Surrogate-model predictions

Compound	System	Method	Result
quartz-type GeO2	+1 state of As interstitial	estimated r2SCAN	rate-limiting migration barrier 0.91 eV
zinc-blende BAs	nearest-neighbor pair of silicon on the arsenic site and a Cd_B substitution	ML-predicted HSE06	binding energy (Fermi level at the conduction band's bottom) -0.68 eV